These calculated values have been blurred a little, so none is exact

1. wurtzite AlN (P63mc), Si occupying one Al site immediately neighbouring a single N interstitial: approximate HSE06 binding energy in the neutral charge state 3.83 eV
2. Al (Fm-3m), He interstitial, fcc: approximate r2SCAN rate-limiting migration barrier (in all three dimensions) 0.27 eV
3. h-BN (P63/mmc), complex of substitutional Be on the B sublattice and Mg substituting for B: approximate HSE06 (remark: Be_B–Mg_B(+2) can rearrange into a lower defect; the host may rearrange around Be_B–Mg_B(+1)) +2/+1 thermodynamic level below the CBM 5.38 eV
4. zinc-blende ZnSe (F-43m), nearest-neighbor pair of a V_Zn vacancy and the Zn vacancy: approximate HSE06 (remark: v_Zn–v_Zn(0) can rearrange into a lower defect; the host may rearrange around v_Zn–v_Zn(0); v_Zn–v_Zn can rearrange into a lower defect) binding energy for v_Zn(0) + v_Zn(0) → v_Zn–v_Zn(0) 0.98 eV
5. monoclinic HfO2 (P21/c), complex of the Sr-on-Hf substitution and N at a site normally held by O at nearest-neighbour separation: approximate HSE06 binding energy (positive if they attract) (N_O(+4) + Sr_Hf(-2) → N_O–Sr_Hf(+2)) 2.99 eV
6. diamond-cubic Ge (Fd-3m), extra O atom between lattice sites next to the Ge vacancy: approximate HSE06 charge transition level (0/-1) below the conduction band minimum -0.09 eV
7. alpha-quartz SiO2, P in place of one Si atom beside C at an O site: approximate HSE06 binding energy (positive if they attract) (C_O(-1) + P_Si(+1) → C_O–P_Si(0)) 2.36 eV
8. bixbyite In2O3, tungsten replacing an indium atom beside substitutional magnesium on the indium sublattice: approximate HSE06 binding energy of the neutral pair 3.21 eV
9. zinc-blende AlAs (F-43m), Si substituting for Al immediately neighbouring a vacancy on the Al sublattice: approximate HSE06 (remark: Si_Al–v_Al can rearrange into a lower defect; v_Al can rearrange into a lower defect) pair binding energy (Si_Al(+1) + v_Al(-2) → Si_Al–v_Al(-1)) 0.58 eV
10. 4H-SiC, Si on the C site paired with a N atom at an interstitial site: approximate HSE06 (remark: Si_C–N_i(0) is lower with its parts further apart; Si_C–N_i can rearrange into a lower defect; N_i can rearrange into a lower defect) binding energy, neutral complex from neutral partners -0.11 eV
11. m-ZrO2, Cl-on-O substitution directly beside substitutional Ga on the Zr site: approximate HSE06 pair binding energy (Cl_O(+1) + Ga_Zr(-1) → Cl_O–Ga_Zr(0)) 1.95 eV
12. diamond cubic Si (Fd-3m), S substituting for Si paired with a Si vacancy: approximate HSE06 binding energy, neutral complex from neutral partners 2.81 eV